These notes report only estimates from a machine-learned model of what the named methods would give, not calculations or measurements. Some random noise has been added.

With ML-r²SCAN+rVV10, the relaxed work of separation (impurity left on the energetically preferred surface) for Al(111) on C40-structured TaSi₂(11-21) with Cl at a coverage of 0.22 ML between them (remark: this method has passed no lab check, and failed one on pairs that react) is about 0.88 J/m².
This section concerns an overlayer of Re(0001) on MnP-structured PdSi(011) with B at 0.21 monolayer coverage at the buried interface (remark: this method has passed no lab check, and failed one on pairs that react), whose relaxed work of separation (impurity left on the energetically preferred surface) in ML-r²SCAN+rVV10 is about 3.6 J/m².
If you need the relaxed work of separation (cost per unit area of detaching the film, with the impurity on the more favourable face) for a film of Na(110) on rhombohedral perovskite-structured LaAlO₃(10-10) with Mn impurities at 3.6e14 cm⁻² at the interface (remark: not checked against measurements), ML-r²SCAN gives 0.9 J/m².
Here the segregation energy (energy change on moving the dopant from inside the semiconductor to its most stable interface site) for an extra S atom between lattice sites at the interface that Ge(110) forms with CaGe (CrB type) (remark: an idealized interface) is given by ML-r²SCAN as about -3.3 eV.
Our ML-HSE06 estimate of the pair binding strength (energy by which the neutral pair lies below its separate neutral constituents) for one Hf atom in place of a host W atom paired with an adsorbed Hf atom at nearest-neighbour distance in ML WS₂ is about 1.53 eV.
Based on ML-HSE06, the pair binding energy (positive means attraction) for neutral pair from neutral constituents for a nearest-neighbor Ag<sub>Si</sub>–Bi<sub>Si</sub> pair in diamond cubic Si is estimated at about 1.9 eV.
